CsGaH₄ (Pnma)
functional: ML-r²SCAN+rVV10
bulk modulus: 11.8 GPa

RbLaAs₂O₇ (Ima2)
functional: ML-DFT-r2SCAN
bulk modulus: 57 GPa

Ti₄Ca₂O (Fd-3m), neutral Ti-site vacancy, Ti-rich
functional: ML-DFT-r2SCAN
defect formation energy: 1.43 eV

Ca₅ThGa₄Ni₃ (P4/mmm)
functional: ML-DFT-r2SCAN
estimated band gap: 0.00 eV

(001) SrNi₂B₂ surface (Fddd)
functional: ML-DFT-r2SCAN
surface energy: 1.26 J/m2

Lu₂SnO₄ (P2/c)
functional: ML-r²SCAN+rVV10
shear modulus: 35.9 GPa

Ca₂LaSbO₆ (P2₁/c)
functional: ML-DFT-r2SCAN
static permittivity: 21.2

amorphous Ge82Ta18 oxynitride with 10% N
functional: an ML model of a learned potential
density: 4.18 g/cm³

AgCd₂InS₄ (I-42m), Sr-on-Ag substitution
functional: ML-r²SCAN+rVV10 with HSE06 band edges
remark: further charges may be stable
transition level above valence band (+1/0): 1.72 eV

Rb₂LiSbF₆ (Fm-3m)
functional: ML-DFT-r2SCAN
mean electron mass: 1.93 m_e

LiBeAsO₄ (P2₁/m), at 300 K
functional: ML-DFT-r2SCAN
isotopically pure lattice thermal conductivity: 11.4 W/(m K)

BaY₂TiO₆ (P2₁)
functional: ML-DFT-HSE06
energy of formation: -3.42 eV/atom